Compound  Space group  Theory  Remark  Estimated bandgap [eV]
rhombohedral Ga2S3  R-3c  ML-HSEsol  -  1.4
tetragonal InGaTeO6  P42nm  ML-hybrid DFT (HSE06)  -  2.7
monoclinic Zn2Cd3HgTe4Se2  Cm  ML-G0W0 with spin-orbit coupling  -  1.2
triclinic RuTi7O16  P-1  ML-hybrid DFT (HSE06)  -  1.8
rhombohedral SiGeAsP  R3m  ML-HSE06+D3  -  0.8
triclinic HLiBa4Ir2O12  P-1  ML-hybrid DFT (HSE06)  -  0.9
tetragonal Pb2MnTi2O7Cl  P4bm  ML-hybrid DFT (HSE06)  -  3.0
RbSm2CuSe4  Cmcm  ML-evGW0  4f levels left out  1.9
cubic TiCoCuIn  F-43m  ML-hybrid DFT (HSE06)  -  0.0
triclinic C24H24N2O2  P-1  ML-hybrid DFT (HSE06)  -  3.4
triclinic Y3NbO7  P-1  ML-hybrid DFT (HSE06)  -  4.4
tetragonal Ba2IrN  P4/mmm  ML-hybrid DFT (HSE06)  -  0.0
CaV2(PO4)2  C2/c  ML-hybrid DFT (HSE06)  -  3.5
tetragonal Cd2Si3Te4S4  P-4  ML-hybrid DFT (HSE06)  -  2.5
monoclinic Ti2SnGeO8  C2/m  ML-hybrid DFT (HSE06)  -  3.3
InLaO4  I41md  ML-hybrid DFT (HSE06)  -  3.5
orthorhombic Pb2CuUS5  Cmc21  ML-hybrid DFT (HSE06)  -  1.4
monoclinic Mo3Te2Se4  C2/c  ML-hybrid DFT (HSE06)  -  1.2
Y2FeSbO7  Imma  ML-hybrid DFT (HSE06)  -  3.4
KSb(SO4)2  R32  ML-hybrid DFT (HSE06)  -  5.3
orthorhombic Ba2CuGeS5  Cmc21  ML-hybrid DFT (HSE06)  -  0.0
monoclinic Co3As2O8  P21/c  ML-hybrid DFT (HSE06)  -  3.7
Mg2HfSnN4  P2/m  ML-hybrid DFT (HSE06)  -  2.8
RbTlMn2O8  P-3m1  ML-hybrid DFT (HSE06)  -  3.0
trigonal Rb2NaFeCl6  P-3m1  ML-hybrid DFT (HSE06)  -  3.1
rhombohedral Na7Nb(SO4)6  R-3  ML-hybrid DFT (HSE06)  -  4.5
Sr2Sc2O5  P-42m  ML-hybrid DFT (HSE06)  -  4.5
tetragonal HoPt6Sb  P4/mmm  ML-hybrid DFT (HSE06)  4f levels left out  0.0
NaYS2  R-3m  ML-hybrid DFT (HSE06)  -  3.2
tetragonal CdSnF6  P42/n  ML-hybrid DFT (HSE06)  -  6.2
orthorhombic CaSnSeS  Pmm2  ML-hybrid DFT (HSE06)  -  0.3
tetragonal BaGe2Se4  I4/m  ML-hybrid DFT (HSE06)  -  1.3